Neural-network predictions for known or invented materials (not calculations):

[ML-r2SCAN] Am2Cr2S [P-3m1, #164]: density of states at the Fermi energy = 0.80 per eV per atom
[ML-r2SCAN] Hf2SZn9 [P-6]: density of states at the Fermi energy = 0.307 per eV per atom
[ML-r²SCAN+rVV10] La2RhPd [R-3m, #166]: density of states at the Fermi energy = 0.522 per eV per atom
[ML-r2SCAN] Y4TlSnC2 [P-6m2, #187]: density of states at the Fermi energy = 0.278 per eV per atom
[ML-r2SCAN] GeSc6Se3Te2 [C2/m, #12]: density of states at the Fermi energy = 0.503 per eV per atom
[ML-r2SCAN] Ni2Rh3Ir2 [Cmmm, #65]: density of states at the Fermi energy = 1.16 per eV per atom
[ML-r2SCAN] Ba8InGe2 [C2/m, #12]: density of states at the Fermi energy = 0.373 per eV per atom
[ML-r2SCAN] Ba2Rh3Si5 [Ibam]: density of states at the Fermi energy = 0.477 per eV per atom
[ML-r2SCAN] Sr2Pd4Ge3P [P1]: density of states at the Fermi energy = 0.424 per eV per atom
[ML-r2SCAN] Dy3Y4 [I4/mmm, #139]: density of states at the Fermi energy = 0.99 per eV per atom
[ML-r2SCAN] Y2AuGe3 [Fmmm, #69]: density of states at the Fermi energy = 0.315 per eV per atom
[ML-r2SCAN] ScRh2RuGe [P4/mmm, #123]: density of states at the Fermi energy = 0.627 per eV per atom